A fitted model's guesses (not calculations):

ML-r²SCAN+U run on monoclinic Hf2 Mo1 O9 Sr3 (C2/m) (remark: without LO-TO splitting) finished: ω_max(Γ) = 856 cm⁻¹
ML-r²SCAN run on Sn2(MgO3)(MgO4) (I-4m2) (remark: without LO-TO splitting) finished: ω_max(Γ) = 858 cm⁻¹
ML-r²SCAN+U run on triclinic Bi2 Fe1 Mn1 O6 (P1) (remark: without LO-TO splitting) finished: ω_max(Γ) = 651 cm⁻¹
ML-r²SCAN run on triclinic Au1 Ca2 La3 O12 Si2 (P-1) (remark: without LO-TO splitting) finished: ω_max(Γ) = 950 cm⁻¹
ML-r²SCAN+rVV10 run on triclinic Cl5 Pd1 Sb3 Se6 Te3 (P1) (remark: without LO-TO splitting) finished: ω_max(Γ) = 293 cm⁻¹
ML-r²SCANh run on monoclinic Al2 Cu6 S12 Si1 Zn3 (P2_1) (remark: without LO-TO splitting) finished: ω_max(Γ) = 507 cm⁻¹
ML-r²SCAN run on tetragonal Bi1 Mo2 O8 Tl1 (P4/nnc) (remark: without LO-TO splitting) finished: ω_max(Γ) = 918 cm⁻¹
ML-r²SCAN run on orthorhombic N7 P4 Rb1 (Pnma) (remark: without LO-TO splitting) finished: ω_max(Γ) = 1368 cm⁻¹
ML-r²SCAN run on monoclinic Ba1 O8 P2 Ti1 (C2/m) (remark: without LO-TO splitting) finished: ω_max(Γ) = 1194 cm⁻¹
ML-r²SCANh run on orthorhombic Nb1 O6 Ta1 Zn1 (Pbcn) (remark: without LO-TO splitting) finished: ω_max(Γ) = 904 cm⁻¹
ML-r²SCAN+rVV10 run on K3Mg2Cl7 (R-3m) (remark: without LO-TO splitting) finished: ω_max(Γ) = 355 cm⁻¹
ML-r²SCAN run on hexagonal Rb2 S2 (P6_3/mmc) (remark: without LO-TO splitting) finished: ω_max(Γ) = 463 cm⁻¹